* Ca2AuGa7 intermetallic (space group #99), (Au_Ga + Ga_Au) defect complex, charge: 0: ML-r2SCAN formation energy of a close antisite pair 0.08 eV
* Pd3Hg intermetallic (space group #221), (Hg_Pd + Pd_Hg) defect complex, charge: 0: ML-r2SCAN formation energy of a close antisite pair 0.40 eV
* Ni5Pt intermetallic (space group #65), (Pt_Ni + Ni_Pt) defect complex, charge: 0: ML-r2SCAN formation energy of a close antisite pair 0.01 eV
* NiCu3 intermetallic (space group #221), (Cu_Ni + Ni_Cu) defect complex, charge: 0: ML-r2SCAN formation energy of a close antisite pair -0.06 eV
* ZrPd3 (space group P63/mmc), Pd and Zr on each other's sites, charge: 0: ML-r2SCAN formation energy of a close antisite pair 2.90 eV
* Ag2ZnSiO4 (space group #121), (Ag_Zn + Zn_Ag) defect complex, charge: 0: ML-r²SCAN+rVV10 formation energy of a close antisite pair 1.08 eV
* Rh7Pd intermetallic (space group #225), (Rh_Pd + Pd_Rh) defect complex, charge: 0: ML-r2SCAN formation energy of a close antisite pair -0.10 eV
* yttrium aluminum oxide YAlO3 (space group #185), (Al_Y + Y_Al) defect complex, charge: 0: ML-r2SCAN formation energy of a close antisite pair 2.20 eV
* cesium platinum germanide CsPt4Ge12 (space group #204), (Ge_Pt + Pt_Ge) defect complex, charge: 0: ML-r2SCAN formation energy of a close antisite pair 1.40 eV
* VNiSn intermetallic (space group #62), interchange of one Ni atom and one V atom, charge: 0: ML-r2SCAN formation energy of a close antisite pair 1.17 eV
* SrPdGe (space group P213), Pd and Ge on each other's sites, charge: 0: ML-r2SCAN formation energy of a close antisite pair 1.63 eV
* NbCu2 intermetallic (space group #71), (Nb_Cu + Cu_Nb) defect complex, charge: 0: ML-r2SCAN formation energy of a close antisite pair 1.80 eV
* Ca3MoN4 (space group C2/c), Ca and Mo on each other's sites, charge: 0: ML-r2SCAN formation energy of a close antisite pair 4.37 eV
* holmium boride HoB12 (space group #225), (B_Ho + Ho_B) defect complex, charge: 0: ML-r2SCAN formation energy of a close antisite pair 10.03 eV
* lanthanum indium oxide LaInO3 (space group #14), (In_La + La_In) defect complex, charge: 0: ML-r²SCAN+U formation energy of a close antisite pair 1.46 eV
* TaNbSn intermetallic (space group #129), (Nb_Ta + Ta_Nb) defect complex, charge: 0: ML-r2SCAN formation energy of a close antisite pair 0.10 eV
* Ca6As2Zn (space group #71), (Zn_As + As_Zn) defect complex, charge: 0: ML-r2SCAN formation energy of a close antisite pair 1.05 eV
* Tl2SrO4 (space group Pnma), O and Tl on each other's sites, charge: 0: ML-r2SCAN formation energy of a close antisite pair 5.72 eV
* mercury gallium aluminum sulfide HgGaAlS4 (space group #82), (Al_S + S_Al) defect complex, charge: 0: ML-r²SCAN+rVV10 formation energy of a close antisite pair 6.75 eV
* Ca2YNbO6 (space group C2/m), Ca and Y on each other's sites, charge: 0: ML-r2SCAN formation energy of a close antisite pair 0.66 eV
* indium germanide InGe7 (space group #215), (Ge_In + In_Ge) defect complex, charge: 0: ML-r2SCAN formation energy of a close antisite pair -0.08 eV
* RuSiO4 (space group I41md), Ru and Si on each other's sites, charge: 0: ML-r2SCAN formation energy of a close antisite pair -0.02 eV
* barium nickel carbide Ba2NiC2 (space group #164), (Ni_C + C_Ni) defect complex, charge: 0: ML-r2SCAN formation energy of a close antisite pair 2.64 eV
* radium aluminum selenide RaAl2Se4 (space group #97), (Al_Se + Se_Al) defect complex, charge: 0: ML-r2SCAN formation energy of a close antisite pair 6.92 eV